- C₅H₁₁F₄N₂P [P-1]: ML-HSE06 hybrid DFT predicted band gap 5.95 eV
- Li₂GeCdCl₆ [Fm-3m]: ML-HSE06 hybrid DFT predicted band gap 3.69 eV
- La2AgYGe2 [Pmm2]: ML-HSE06 hybrid DFT predicted band gap 0.00 eV
- LiLa(CN₂)₂ [Pbcn]: ML-HSE06 hybrid DFT predicted band gap 4.66 eV